monolayer platinum diselenide on a nickel(111) electrode was studied in ML-r²SCAN+rVV10 with HSE06 band edges (remark: this method failed a lab check), where its electron barrier equals 1.12 eV. monolayer germanium monosulfide on a titanium nitride (100) electrode was studied in ML-r²SCAN+rVV10 with HSE06 band edges (remark: this method failed a lab check), where its electron barrier equals 0.29 eV. monolayer WSi2N4 on Ca2N was studied in ML-r²SCAN+rVV10 with HSE06 band edges (remark: this method failed a lab check), where its electron barrier equals 0.20 eV. Within ML-r²SCAN+rVV10 with HSE06 band edges, monolayer bismuth telluride on a zirconium carbide (100) electrode (remark: this method failed a lab check) is found to have an electron barrier of -0.75 eV.